ML estimates for real and hypothetical materials.

| Crystal | Space group | Case | Method | Remark | Result |
|---|---|---|---|---|---|
| NaN3 | Pa-3 | - | ML-r2SCAN, quasi-harmonic to first order | - | mean linear thermal expansion at 300 K by r2SCAN 39.6 10⁻⁶/K |
| (210) Li₆Bi₂O₇ surface | P4₂ | - | ML-r2SCAN+rVV10 | - | surface energy 0.80 J/m2 |
| Ba₃Sr₉Al₂In₆Ag₄ | P4/mbm | - | ML-r2SCAN, quasi-harmonic to first order | - | mean linear thermal expansion at 300 K by r2SCAN 18.5 10⁻⁶/K |
| P2/c YTaO4(010) on Cmcm Ta3N5(001) | - | - | ML-r2SCAN+rVV10 | this method failed a lab check | work of separation 1.34 J/m² |
| BaMg2As2 | P-3m1 | Ge on Mg's site, in the growth that favours it most | ML-r2SCAN+rVV10 with HSE06 band edges | further charges may be stable | formation energy with Fermi level in mid gap 1.10 eV |
| Rb₂PbCeS₄ | P2/m | - | ML-r2SCAN+rVV10 | - | shear modulus 22.1 GPa |
| Mg₃InTe₃Au₂ | Cm | - | ML-DFT (r2SCAN) | - | estimated band gap 0.00 eV |
| Cu₃VS₄ | P4̄3m | arsenic substitutional on sulfur (As_S) | ML-hybrid DFT (HSE06) | further charges may be stable | transition level above valence band (0/-1) 0.77 eV |
| CaGaSi | P63/mmc | - | ML-r2SCAN+rVV10 | - | formation energy -0.54 eV/atom |
| YbAuIr | Pnma | - | ML-DFT (r2SCAN) | - | formation energy -0.61 eV/atom |
| VSe₃ | P2₁/c | - | ML-r2SCAN+rVV10 | - | mean electron effective mass 1.23 m_e |
| CuAlSi2N4 | I-4 | - | ML-DFT (r2SCAN) | - | electronic permittivity by r2SCAN 5.10 |
| CaMg₁₄Co | Pm | - | ML-DFT (r2SCAN) | - | shear modulus 20.6 GPa |
| a-SiLaZrON (20.2 at.% Si, 11.7 at.% La, 7 at.% Zr, 39.8 at.% O and 21.4 at.% N) | - | - | ML-DFT (r2SCAN) | a learned potential made the glass | static dielectric constant 15.9 |
| BaSe | Fm-3m | N on Se's site | ML-hybrid DFT (HSE06) | further charges may be stable | transition level above valence band (0/-1) 1.81 eV |
| F-43m BP(111)B on Fd-3m C(100) | - | - | ML-r2SCAN+rVV10 with HSE06 band edges | - | valence offset (film less substrate) 0.39 eV |
| a-La–Se (32 at.% La and 68 at.% Se) | - | - | ML-r2SCAN+rVV10 | a learned potential made the glass | Young's modulus 41.8 GPa |
| film of Re(101̄1) (P6₃/mmc) on SnSe(010) (Cmcm) | - | - | ML-r2SCAN+rVV10 | this method failed a lab check | work of separation 2.20 J/m² |
| body-centered cubic As | - | dilute solid solution of tellurium | ML-DFT (r2SCAN) | - | heat of solution from its element 0.23 eV |
| film of MoS₂(0001) (R3m) on ZnSe(111)A (F4̄3m) | - | - | ML-r2SCAN+rVV10 | this method failed a lab check | work of separation 0.35 J/m² |
| amorphous silicon hafnium tantalum oxide (Hf/(Si+Hf+Ta) = 0.33, Ta/(Si+Hf+Ta) = 0.1) | - | - | ML-r2SCAN+rVV10 | a learned potential made the glass | Young's modulus 77 GPa |
| P₃S₂N₃O₈F₂₀ | P1̄ | - | ML-r2SCAN+rVV10 | - | mean electron effective mass 32 m_e |
| Lu₄Ti₃O₁₂ | P1 | - | ML-DFT (r2SCAN) | - | mean electron effective mass 7.6 m_e |
| monazite-type LaPO₄(010)/Sr(111) interface | - | - | ML-r2SCAN+rVV10 | this method failed a lab check | work of separation 0.70 J/m² |
| BL Ga₂SeCl | - | - | ML-r2SCAN+rVV10 | this method failed a lab check | work of separation 0.223 J/m² |
| Mo-terminated rhombohedral MoB2-type MoB₂(0001)/Rh(111) interface | - | - | ML-r2SCAN+rVV10 | this method failed a lab check | work of separation 5.74 J/m² |
| KU(NbO₄)₂ | P3̄m1 | - | ML-r2SCAN+U | - | mean electron effective mass 1.75 m_e |
| AlAs(001) with a Tm overlayer | - | - | ML-DFT (r2SCAN) | - | interface energy -2.11 J/m² |
| Gd8CoAu3 | P-1 | - | ML-DFT (r2SCAN) | - | formation energy -0.43 eV/atom |
| TiSe₂/ML SnO contact | - | - | ML-r2SCAN+rVV10 | - | unrelaxed work of separation 0.24 J/m² |
| Sr₂ZnBiP | P2₁/m | carbon substitutional on bismuth (C_Bi) | ML-DD-RSH-CAM | further charges may be stable | transition level above valence band (0/-1) 0.07 eV |
| BaY₃Al₃Zn₅ | Cmmm | - | ML-r2SCAN+rVV10 | - | shear modulus 40.9 GPa |